Surrogate-model predictions

Task: estimate the ML-predicted r2SCAN+rVV10 result for NiAl (110) [Pm-3m] deposited on Ti5Al2C3 (0001) [R-3m].
Answer: work of separation 4.17 J/m²

Q: What does ML-predicted r2SCAN+rVV10 give for P63/mmc TaS2(0001) on I41/amd LuPO4(100) (remark: this method failed a lab check: work of separation)?
A: The work of separation is 0.34 J/m².

Task: estimate the ML-predicted r2SCAN+rVV10 result for RuO2 (100) [P4_2/mnm] deposited on BaSiF6 (11-20) [R-3m] (remark: this method failed a lab check: work of separation).
Answer: work of separation 0.3 J/m²

Q: What does ML-predicted r2SCAN+rVV10 give for Immm Na2PtO2(010) on I4/mmm Ba3In2O6(001)?
A: The work of separation is 0.76 J/m².

Task: estimate the ML-predicted r2SCAN+rVV10 result for VB (010) [Cmcm] deposited on Fe4N (100) [Pm-3m].
Answer: work of separation 5.72 J/m²

Q: What does ML-predicted r2SCAN+rVV10 give for HfO2 (111) [Fm-3m] deposited on 6H SiC (0001)B?
A: The work of separation is 2.35 J/m².

Q: What does ML-predicted r2SCAN+rVV10 give for MnGa (001) [P4/mmm] deposited on VRh3 (110) [Pm-3m]?
A: The work of separation is 4.78 J/m².

Q: What does ML-predicted r2SCAN+rVV10 give for InSb (110) [F-43m] deposited on K2Se (110) [Fm-3m]?
A: The work of separation is 0.44 J/m².

Task: estimate the ML-predicted r2SCAN+rVV10 result for ScSb (100) [Fm-3m] deposited on Sr4As2O (001) [I4/mmm] (remark: this method failed a lab check: work of separation).
Answer: work of separation 0.62 J/m²

Q: What does ML-predicted r2SCAN+rVV10 give for Cu3Au(111) on KCl(110) (rock salt structure) (remark: this method failed a lab check: a work of adhesion's change between two substrates)?
A: The work of separation is 0.47 J/m².

Q: What does ML-predicted r2SCAN+rVV10 give for Ta4AlC3 (0001) [P6_3/mmc] deposited on ZrB2 (10-11) [P6/mmm]?
A: The work of separation is 4.31 J/m².

Task: estimate the ML-predicted r2SCAN+rVV10 result for FeB (110) [Pnma] deposited on Pt (111) [Fm-3m].
Answer: work of separation 4.29 J/m²

Q: What does ML-predicted r2SCAN+rVV10 give for HfO2 (001) (baddeleyite structure) covered by Mo (110) (remark: this method failed a lab check: a work of adhesion's change between two substrates)?
A: The work of separation is 2.14 J/m².

Task: estimate the ML-predicted r2SCAN+rVV10 result for Ru (0001) [P6_3/mmc] deposited on NbGa3 (001) [I4/mmm].
Answer: work of separation 4.34 J/m²

Task: estimate the ML-predicted r2SCAN+rVV10 result for Pnnm PtGe2(110) on P-3m1 PtS2(0001) (remark: this method failed a lab check: work of separation).
Answer: work of separation 0.43 J/m²

Q: What does ML-predicted r2SCAN+rVV10 give for Li (110) [Im-3m] deposited on Ir (111) [Fm-3m]?
A: The work of separation is 3.3 J/m².